Estimated by a model fitted to DFT

## zinc-blende GaAs (F-43m), interstitial K next to interstitial Mn
surrogate HSE results
remark: shallow levels aren't counted
(+2/+1) level relative to the valence band maximum: 0.62 eV

## wurtzite zinc oxide (P6₃mc), pair made of a Na interstitial and a H interstitial
ML-predicted HSE results
remark: shallow levels aren't counted
(+2/0) level relative to the valence band maximum: 2.52 eV

## C (carbon) (Fd3̄m), Ag hopping between interstitial positions, diamond-cubic, q = 0
ML-predicted HSE results
migration barrier: 1.91 eV

## beta-gallium oxide (C2/m), pair made of a Fe interstitial and Fe substituting for Ga
ML-estimated HSE results
remark: shallow levels aren't counted
(0/−1) level relative to the valence band maximum: 4.18 eV